Estimates for ideal, clean interfaces

| Formula | Method | Remark | Work of separation [J/m²] |
|---|---|---|---|
| cubic TaC(100)/cubic PtSn2(111) stack | surrogate r2SCAN+rVV10 | - | 1.08 |
| cubic Pb(100)/cubic Na2O(111) stack | surrogate r2SCAN+rVV10 | this method failed a lab check: work of separation | 0.43 |
| hexagonal TaGe2(10-10)/tetragonal FeNi(101) stack | surrogate r2SCAN+rVV10 | - | 3.23 |
| tetragonal FePt(100)/cubic Cs2TeCl6(100) stack | surrogate r2SCAN+rVV10 | this method failed a lab check: work of separation | 0.5 |
| tetragonal BaHCl(001)/orthorhombic AgCu2PS4(010) stack | surrogate r2SCAN+rVV10 | - | 0.32 |
| tetragonal CoPt(001)/orthorhombic IrGe(101) stack | surrogate r2SCAN+rVV10 | - | 3.72 |
| orthorhombic OsP2(010)/cubic ZnGa2O4(111) stack | surrogate r2SCAN+rVV10 | - | 1.89 |
| tetragonal WSi2(101)/hexagonal VB2(10-11) stack | surrogate r2SCAN+rVV10 | - | 2.82 |